Crystal	Space group	System	Method	Remark	Ionization energy [eV]
YNb3O6	R-3c	(11-20) surface, from the bulk band edges	ML-HSE06	-	4.29
C8H17NO2	Pmn2_1	(1 1 0) slab, from the bulk band edges	ML-r2SCAN	-	5.65
BaAgAs	I4_1md	(1 1 0) slab, from the bulk band edges	ML-HSE06	-	3.40
SrSi2O5	Pnma	(1 0 1) slab, from the bulk band edges	ML-r2SCAN	-	6.67
Ba2NiO2Br2	I4/mmm	(0 0 1) slab, from the bulk band edges	ML-HSE06	-	6.50
rubidium metaarsenite	C2/c	(2 0 -1) slab, from the bulk band edges	ML-HSE06	-	5.33
AgDyP2Se6	P-31c	(10-11) slab, from the bulk band edges	ML-HSE06	4f levels left out	6.10
NdInO3	Pnma	(011) surface, from the bulk band edges	ML-r2SCAN+rVV10	4f levels left out	5.57
Rh3GaS6	Cmc2_1	(0 1 0) slab, from the bulk band edges	ML-r2SCAN	-	6.03
selenium	P3_121	(10-11) slab, from the bulk band edges	ML-r2SCAN+rVV10	-	5.26
FrK3S2	Pmc21	(010) surface, from the bulk band edges	ML-r2SCAN+rVV10	-	3.02
Ag2HgGeS4	I-4	(110) surface, from the bulk band edges	ML-HSE06	-	6.58
Ag2TiBr6	Fm-3m	(111) surface, from the bulk band edges	ML-r2SCAN+rVV10	-	6.49
Al2Te2O7	C2/c	(0 1 0) slab, from the bulk band edges	ML-r2SCAN	-	6.62
johachidolite CaAlB3O7	-	(2 2 1) slab, from the bulk band edges	ML-r2SCAN	-	7.78
Na3TlF6	P2_1/c	(1 0 -1) slab, from the bulk band edges	ML-r2SCAN+U	-	8.76